Machine-learning estimates, not calculations

{"formula": "TiB (210)/CaS (100)", "xc": "estimated r²SCAN+rVV10", "remark": "this method failed a lab check: work of separation", "interfacial work of separation [J/m²]": 1.19}
{"formula": "F-43m AlP(100) on Pnma TaVO5(100)", "xc": "estimated r²SCAN+rVV10", "interfacial work of separation [J/m²]": 1.28}
{"formula": "C2/c Bi2Se3O10(100) on Pbam Bi2Al4O9(001)", "xc": "estimated r²SCAN+rVV10", "interfacial work of separation [J/m²]": 0.45}
{"formula": "Sc(0001) on Nb2O5(100) (B-type pentoxide structure)", "xc": "estimated r²SCAN+rVV10", "remark": "this method failed a lab check: a work of adhesion's change between two substrates", "interfacial work of separation [J/m²]": 5.75}
{"formula": "Na (110) coating on β-gallia-type Ga₂O₃ (100)", "xc": "estimated r²SCAN+rVV10", "remark": "this method failed a lab check: a work of adhesion's change between two substrates", "interfacial work of separation [J/m²]": 0.8}
{"formula": "TaAs (103)/MoSi₂ (101)", "xc": "estimated r²SCAN+rVV10", "interfacial work of separation [J/m²]": 2.17}
{"formula": "Ta(110) on VSi2(0001) (C40 structure)", "xc": "estimated r²SCAN+rVV10", "remark": "this method has passed no lab check, and failed one on pairs that react", "interfacial work of separation [J/m²]": 4.97}
{"formula": "V₃Ge (111)/CuS (0001)", "xc": "estimated r²SCAN+rVV10", "interfacial work of separation [J/m²]": 4.47}
{"formula": "Mo₃Ga (100)/Ta₄AlC₃ (0001)", "xc": "estimated r²SCAN+rVV10", "interfacial work of separation [J/m²]": 4.76}
{"formula": "CuZn (110) coating on BaF₂ (111)", "xc": "estimated r²SCAN+rVV10", "remark": "this method failed a lab check: a work of adhesion's change between two substrates", "interfacial work of separation [J/m²]": 0.43}
{"formula": "NbP (001)/Pt (111)", "xc": "estimated r²SCAN+rVV10", "interfacial work of separation [J/m²]": 5.52}
{"formula": "Fm-3m VN(100) on P6/mmm ThNi2(10-11)", "xc": "estimated r²SCAN+rVV10", "interfacial work of separation [J/m²]": 2.27}
{"formula": "Fm-3m Rh(110) on P-3m1 CaZn2P2(10-11)", "xc": "estimated r²SCAN+rVV10", "remark": "this method failed a lab check: work of separation", "interfacial work of separation [J/m²]": 2.81}
{"formula": "PtTe (0001)/Nb₃Se₄ (112̄0)", "xc": "estimated r²SCAN+rVV10", "interfacial work of separation [J/m²]": 0.4}
{"formula": "ScNi₂ (110)/Mo₃Si (110)", "xc": "estimated r²SCAN+rVV10", "interfacial work of separation [J/m²]": 5.77}
{"formula": "Pm-3m LaSn3(100) on Fd-3m ScNi2(110)", "xc": "estimated r²SCAN+rVV10", "interfacial work of separation [J/m²]": 2.94}
{"formula": "PrHg (110)/AgCl (110)", "xc": "estimated r²SCAN+rVV10", "remark": "this method failed a lab check: work of separation", "interfacial work of separation [J/m²]": 1.87}
{"formula": "Ru₂B₃ (101̄2)/SnO₂ (101)", "xc": "estimated r²SCAN+rVV10", "remark": "this method failed a lab check: work of separation", "interfacial work of separation [J/m²]": 2.67}
{"formula": "Fd-3m LuRh2(111) on Pm-3m ZrRu(110)", "xc": "estimated r²SCAN+rVV10", "interfacial work of separation [J/m²]": 4.33}
{"formula": "ScPO₄ (100)/BaZnF₄ (010)", "xc": "estimated r²SCAN+rVV10", "interfacial work of separation [J/m²]": 0.73}
{"formula": "YGa₂ (101̄1)/AlGaN₂ (010) [wurtzite (10-10)]", "xc": "estimated r²SCAN+rVV10", "remark": "this method failed a lab check: work of separation", "interfacial work of separation [J/m²]": 1.82}
{"formula": "Fm-3m PtIn2(111) on Pm-3m Po(100)", "xc": "estimated r²SCAN+rVV10", "interfacial work of separation [J/m²]": 0.99}
{"formula": "Zn (101̄0)/NdCd (110)", "xc": "estimated r²SCAN+rVV10", "interfacial work of separation [J/m²]": 1.86}
{"formula": "LuPd (110)/SiO₂ (001) [I4̄2d]", "xc": "estimated r²SCAN+rVV10", "remark": "this method failed a lab check: work of separation", "interfacial work of separation [J/m²]": 2.76}
{"formula": "SrRuO₃ (010)/Cs (100)", "xc": "estimated r²SCAN+rVV10", "interfacial work of separation [J/m²]": 1.7}
{"formula": "Si (111)/CdTe (110)", "xc": "estimated r²SCAN+rVV10", "interfacial work of separation [J/m²]": 1.38}
{"formula": "PdTe (0001)/Sr₂GeSe₄ (010)", "xc": "estimated r²SCAN+rVV10", "remark": "this method failed a lab check: work of separation", "interfacial work of separation [J/m²]": 0.79}
{"formula": "Pt₂Si (112)/LiCl (100)", "xc": "estimated r²SCAN+rVV10", "remark": "this method failed a lab check: work of separation", "interfacial work of separation [J/m²]": 0.33}
{"formula": "R-3c LaAlO3(10-11) on P63mc BeO(0001)B", "xc": "estimated r²SCAN+rVV10", "interfacial work of separation [J/m²]": 1.96}
{"formula": "Nb₅Si₃ (101)/Ti₃Ge (101)", "xc": "estimated r²SCAN+rVV10", "interfacial work of separation [J/m²]": 4.34}
{"formula": "R-3m Cs2O(0001) on Fm-3m KI(100)", "xc": "estimated r²SCAN+rVV10", "interfacial work of separation [J/m²]": 0.18}
{"formula": "R-3m Sb(0001) on I4/mmm TiAl3(112)", "xc": "estimated r²SCAN+rVV10", "interfacial work of separation [J/m²]": 1.09}